compound & theory & remark & ΔE_form [eV/atom] \\
\hline
amorphous Sn65Ge16In11Si8 oxide & ML-r2SCAN+rVV10 & a learned potential made the glass & -1.81 \\
amorphous GeSiSe (atomic ratio Ge:Si:Se = 15:19:66) & ML-r2SCAN+rVV10 & a learned potential made the glass & -0.31 \\
amorphous Hf51Zr33Fe16 oxide & ML-r2SCAN+rVV10 & a learned potential made the glass & -3.50 \\
amorphous Zn–In–Si–Sn–O (13 at.% Zn, 11.1 at.% In, 10.7 at.% Si, 4.7 at.% Sn and 60.5 at.% O) & ML-r2SCAN+rVV10 & a learned potential made the glass & -2.09 \\
amorphous W70Zr24Cu6 oxide & ML-r2SCAN+rVV10 & a learned potential made the glass & -2.51 \\
amorphous Zn–Si–W–O (15.5 at.% Zn, 13.4 at.% Si, 7.2 at.% W and 63.9 at.% O) & ML-r2SCAN+rVV10 & a learned potential made the glass & -2.32 \\
amorphous SiC:H (49 at.% Si, 35 at.% C and 16 at.% H, density 2.174 g/cm³) & ML-r2SCAN+rVV10 & a learned potential made the glass & 0.22 \\
amorphous Ti–Al–Hf–O (14.1 at.% Ti, 11.3 at.% Al, 9.9 at.% Hf and 64.8 at.% O) & ML-r2SCAN+rVV10 & a learned potential made the glass & -3.41 \\
amorphous P15Te54S31 & ML-r2SCAN+rVV10 & a learned potential made the glass & 0.06 \\
amorphous Sn–In–Zn–Hf–O (18.2 at.% Sn, 7.3 at.% In, 5.8 at.% Zn, 5.1 at.% Hf and 63.5 at.% O) & ML-r2SCAN+rVV10 & a learned potential made the glass & -2.04 \\
amorphous Si83Cu17 oxynitride with 28% N & ML-r2SCAN+rVV10 & a learned potential made the glass & -2.18 \\
amorphous GeSe (atomic ratio Ge:Se = 53:47) & ML-r2SCAN+rVV10 & a learned potential made the glass & -0.09 \\
amorphous Al95Ca5 oxynitride with 25% N & ML-r2SCAN+rVV10 & a learned potential made the glass & -2.72 \\
amorphous Al–Y–O (22.4 at.% Al, 17.6 at.% Y and 60 at.% O) & ML-r2SCAN+rVV10 & a learned potential made the glass & -3.52 \\
amorphous SnHfS (atomic ratio Sn:Hf:S = 28:9:63) & ML-r2SCAN+rVV10 & a learned potential made the glass & -0.56 \\
amorphous MoWCoB (atomic ratio Mo:W:Co:B = 19:19:8:54) & ML-r²SCAN & a learned potential made the glass & -0.06 \\